Estimated by a model fitted to DFT

{"formula": "rutile-structured OsO2(110) covered by AgMg(110)", "xc": "surrogate r²SCAN+rVV10", "remark": "this method has passed no lab check, and failed one on pairs that react", "W_sep [J m-2]": 2.44}
{"formula": "Pmmn Cu3Sn(100) on Fm-3m Pt(111)", "xc": "surrogate r²SCAN+rVV10", "W_sep [J m-2]": 3.99}
{"formula": "cubic TaN(100)/YP(100) junction", "xc": "surrogate r²SCAN+rVV10", "W_sep [J m-2]": 1.56}
{"formula": "VTc(111)/Si(110) junction", "xc": "surrogate r²SCAN+rVV10", "remark": "this method failed a lab check: work of separation", "W_sep [J m-2]": 4.66}
{"formula": "hexagonal Co(10-11)/CuAlTe2(103) junction", "xc": "surrogate r²SCAN+rVV10", "remark": "this method failed a lab check: work of separation", "W_sep [J m-2]": 2.1}
{"formula": "AuZn(100)/BaPdS2(110) junction", "xc": "surrogate r²SCAN+rVV10", "remark": "this method failed a lab check: work of separation", "W_sep [J m-2]": 1}
{"formula": "TmAu(111)/Bi2Te2S(0001) junction", "xc": "surrogate r²SCAN+rVV10", "remark": "this method failed a lab check: work of separation", "W_sep [J m-2]": 1.7}
{"formula": "CuInO2(01-12)/hexagonal Si3N4(11-20) junction", "xc": "surrogate r²SCAN+rVV10", "W_sep [J m-2]": 1.52}
{"formula": "Fm-3m Ir2P(100) on C2/c Cu6Sn5(001)", "xc": "surrogate r²SCAN+rVV10", "W_sep [J m-2]": 3.25}
{"formula": "Pm-3m TmIn3(110) on P4mm BaTiO3(110)", "xc": "surrogate r²SCAN+rVV10", "remark": "this method failed a lab check: work of separation", "W_sep [J m-2]": 1.42}
{"formula": "LaZn(110)/IrGe(001) junction", "xc": "surrogate r²SCAN+rVV10", "W_sep [J m-2]": 2.86}
{"formula": "ferroelectric orthorhombic HfO2(100)/Sr2GeSe4(100) junction", "xc": "surrogate r²SCAN+rVV10", "W_sep [J m-2]": 0.45}
{"formula": "B-terminated rhombohedral MoB2-structured MoB2(0001) covered by Cu3Au(111)", "xc": "surrogate r²SCAN+rVV10", "remark": "this method has passed no lab check, and failed one on pairs that react", "W_sep [J m-2]": 2.92}
{"formula": "HoTl(110)/Ni(111) junction", "xc": "surrogate r²SCAN+rVV10", "W_sep [J m-2]": 3.21}
{"formula": "TaN(10-10) (P-62m)/MgNb2O6(100) junction", "xc": "surrogate r²SCAN+rVV10", "remark": "this method failed a lab check: work of separation", "W_sep [J m-2]": 2.79}
{"formula": "Fm-3m Ag(111) on Cmcm Ca3VN3(001)", "xc": "surrogate r²SCAN+rVV10", "remark": "this method failed a lab check: work of separation", "W_sep [J m-2]": 1.48}